A fitted model's guesses

compound & symmetry & case & theory & remark & result \\
\hline
Nb3Os/diamond(110) interface & - & - & ML-r2SCAN & - & specific interface energy γ_i 3.66 J/m² \\
amorphous Al29.6La9.2Sc2.9O50.2N8.2 & - & - & ML-r²SCAN+rVV10 & a learned potential made the glass & mass density (ρ) 4.09 g/cc \\
Hf4AlBN & No. 127 & (210) facet & ML-RPBE & - & E_ads(C) from RPBE 0.76 eV \\
Y8C3OSe3 & R-3m & - & ML-r2SCAN & - & Drude plasma frequency 2.62 eV \\